These calculated values have been blurred a little, so none is exact

{"formula": "monoclinic HfO2", "case": "Nb on Hf's site next to Sc on Hf's site", "xc": "approximate HSE06", "binding energy (attraction positive) for Nb_Hf(+1) + Sc_Hf(0) → Nb_Hf–Sc_Hf(+1) [eV]": 0.08}